Estimated by a model fitted to DFT

estimated r2SCAN+rVV10 gives a Cu(001)/SiO2(111) (α-cristobalite type) stack (remark: this method failed a lab check: a work of adhesion's change between two substrates) a work of separation of 0.82 J/m².

estimated r2SCAN+rVV10 predicts that the FeRh(110) (Pm-3m)/ThNi2(10-10) (P6/mmm) interface has a work of separation of 3.85 J/m².

estimated r2SCAN+rVV10 predicts that the BiAlO3(11-20) (R3c)/Mg2Ge(110) (Fm-3m) interface has a work of separation of 1.88 J/m².

estimated r2SCAN+rVV10 gives the MgBe2N2(0001) (P-3m1)/Bi2Te3(0001) (R-3m) interface a work of separation of 0.29 J/m².

estimated r2SCAN+rVV10 gives a K(110)/GeO2(0001) (quartz type) stack (remark: this method failed a lab check: a work of adhesion's change between two substrates) a work of separation of 0.87 J/m².

estimated r2SCAN+rVV10 gives the CuTe(001) (Pmmn)/MoSi2(001) (I4/mmm) interface a work of separation of 0.73 J/m².

estimated r2SCAN+rVV10 gives the La2SiO5(100) (P21/c)/LiCl(100) (Fm-3m) interface a work of separation of 0.78 J/m².

estimated r2SCAN+rVV10 gives the BiGaO3(001) (Pcca)/Bi2Te3(0001) (R-3m) interface a work of separation of 0.29 J/m².

estimated r2SCAN+rVV10 gives the Cd(10-11) (P63/mmc)/MoSi2(001) (I4/mmm) interface a work of separation of 1.53 J/m².

estimated r2SCAN+rVV10 gives the NbRh3(100) (Pm-3m)/Tc(10-10) (P63/mmc) interface a work of separation of 5.33 J/m².

estimated r2SCAN+rVV10 predicts that the Ta2Ni(101) (I4/mcm)/Ba2PCl(0001) (R-3m) interface (remark: this method failed a lab check: work of separation) has a work of separation of 0.83 J/m².

estimated r2SCAN+rVV10 gives the La(0001) (P63/mmc)/Sr2NBr(0001) (R-3m) interface (remark: this method failed a lab check: work of separation) a work of separation of 0.92 J/m².